Learned estimates of DFT results for known or invented materials (not first-principles results).

Calculations on the (100) surface plane of Mg2 O8 Ru1 Ti2 (C2/m, No. 12) with ML-r2SCAN yield an ionization potential of 4.44 eV.
With ML-r2SCAN+rVV10, we obtain for the (20-1) surface plane of C14H12S6 (C2/c, No. 15) an ionization potential of 4.76 eV.
With ML-r2SCAN, we obtain for the (001) surface plane of Ag1 As1 Ca1 (P4/nmm, No. 129) an ionization potential of 2.66 eV.
Calculations on the (111) surface plane of Ga1 In2 O18 Ta3 Ti3 (P21, No. 4) with ML-r2SCAN yield an ionization potential of 7.33 eV.
Calculations on the (10-11) surface of Mn(SO4)2 (R3) with ML-r2SCAN+U yield an ionization potential of 8.73 eV.
With ML-r2SCAN, we obtain for the (010) surface plane of Al2 Ca1 Ge2 Mg1 N6 (Pc, No. 7) an ionization potential of 4.76 eV.
Calculations on the (011) surface of BaAg2SiSe2S2 (Fmm2) with ML-r2SCAN yield an ionization potential of 4.26 eV.
Calculations on the (01-13) surface of Hg4ZnS5 (P3m1) with ML-r2SCAN+rVV10 yield an ionization potential of 5.70 eV.
With ML-r2SCAN+rVV10, we obtain for the (111) surface plane of Cs4 Cu1 F3 (Cmcm, No. 63) an ionization potential of 1.79 eV.
Calculations on the (130) surface plane of Al2 Cl18 Nb2 Si1 Y2 (Cmcm, No. 63) with ML-r2SCAN+rVV10 yield an ionization potential of 5.66 eV.
Calculations on the (110) surface plane of Al1 Gd3 O6 (Cmc21, No. 36) with ML-r2SCAN yield an ionization potential of 5.17 eV.
With ML-r2SCAN, we obtain for the (10-10) surface plane of Ga3 O14 Sb1 Si2 Sr3 (P321, No. 150) an ionization potential of 6.17 eV.
Calculations on the (100) surface plane of O6 Sb2 W1 (P21/c, No. 14) with ML-r2SCAN yield an ionization potential of 6.68 eV.
Calculations on the (100) surface plane of germanium dioxide (P21/c, No. 14) with ML-r2SCAN+rVV10 yield an ionization potential of 8.44 eV.
Calculations on the (001) surface plane of Ba1 Ni1 Np1 S3 (P-4m2, No. 115) with ML-r2SCAN yield an ionization potential of 1.79 eV.
With ML-r2SCAN+rVV10, we obtain for the (041) surface plane of C1 S5 Sr1 Zr3 (Cmcm, No. 63) an ionization potential of 5.39 eV.